* La₂Sb₁₀PtGa₃Th₄O₁₀ in Cmcm, #63: ML-DFT-r2SCAN DOS(EF) 0.12 per eV per atom
* CsSbAs₂O₈ in C2/m, #12: ML-r²SCAN shifted to the HSE06 gap Vd 43
* GaPO4 in P2/c, interstitial O: ML-r²SCAN with HSE06 band edges (remark: further charges may be stable) (+/0) defect level below the bottom of the conduction band 5.0 eV
* Ta3NiSc2N in Fd-3m: ML-DFT-r2SCAN ΘD 396 K
* Y3Mn2Ga4 in C2/m: ML-DFT-r2SCAN absorptive part of the interband relative permittivity at 1.25 eV 28
* Sc₂ZnY₄ in R3̄m, #166: ML-DFT-r2SCAN DOS(EF) 0.9 per eV per atom
* BiOF₃ in P4₁, #76: ML-r²SCAN+U shifted to the HSE06 gap 589 nm birefringence 0.06
* Pd₈Ta in I4/mmm, #139: ML-DFT-r2SCAN ρ0λ product 11 ×10⁻¹⁶ Ω m²
* CaO3Mg8 in P-42m: ML-DFT-r2SCAN ε″(633 nm) 9
* TaLu₃O₇ in C222₁, #20: ML-r²SCAN shifted to the HSE06 gap RI (long-wavelength limit) 2.0
* V₂TiB in P4mm, #99: ML-DFT-r2SCAN RMS Fermi velocity 2.5 ×10⁵ m/s
* Sr3Sc2Bi4 in C2/m: ML-r²SCAN+rVV10 vibrational free energy F_vib at T = 200 K -22 meV per atom
* MoP₂(111) [Cmc2₁] on a BaCu₂O₂(001) [I4₁/amd] substrate, lattice match 2: ML-r²SCAN+rVV10 interfacial dipole shift 1.8 eV
* Cu₉Ca₂Ac in P6₃/mmc, #194: ML-DFT-r2SCAN vibrational free energy F_vib at T = 1000 K -435 meV per atom
* TaLi₅O₅ in C2/m, #12, Mo_Ta: ML-DFT-HSE06 (remark: further charges may be stable) (0/-) defect level below the bottom of the conduction band 1.4 eV
* Al₅Ge₁₀O₂₄ in Pca2₁, #29: ML-r²SCAN+U C11 202 GPa
* MnPd₆Rh in P4/mmm, #123: ML-DFT-r2SCAN unscreened free-electron (Drude) plasma energy 5.0 eV
* Y₆Ge₂SbSe₃ in Cmme, #67: ML-r²SCAN+rVV10 reflectance at 550 nm 34 %
* Ag₄NiY₅ in P4/mmm, #123: ML-DFT-r2SCAN degree of spin polarization of the current -2 %
* AuSn(0001) [P6₃/mmc] on a Ta₅N₆(0001) [P6₃/mcm] substrate: ML-r²SCAN+rVV10 contact potential difference Φ(AuSn) − Φ(Ta₅N₆) 0.7 eV
* CdIn in R-3m: ML-DFT-r2SCAN vibrational free energy F_vib at T = 50 K 12 meV per atom
* Ga₃RhNb₁₂ in Pmmm, #47: ML-DFT-r2SCAN predicted E_gap with SO coupling 0.0 eV
* Hg₁₅Tl₆Na₄Ge₁₀S₄₀ in P1̄, #2: ML-r²SCAN+rVV10 first-moment Debye temperature 338 K
* RhBaTeO₆ in P3̄1c, #163: ML-r²SCAN shifted to the HSE06 gap predicted absorption onset relative to the band gap 0.06 eV